Estimates for ideal, clean interfaces

formula & method & remark & result \\
\hline
Be (0001) coating on NaF (001) (rock salt structure) & surrogate r2SCAN+rVV10 & this method failed a lab check: a work of adhesion's change between two substrates & interface separation energy 0.31 J/m² \\
cubic Fe (100) on bcc Li (111) & surrogate r2SCAN+rVV10 & - & work of separation per unit area 2.32 J/m² \\
CrB-type TaB (010) on α-W (110) & surrogate r2SCAN+rVV10 & - & work of separation per unit area 6.38 J/m² \\
hexagonal Pm (0001) on wurtzite-stannite Cu2ZnSiS4 (010) & surrogate r2SCAN+rVV10 & this method failed a lab check: work of separation & work of separation per unit area 1.89 J/m² \\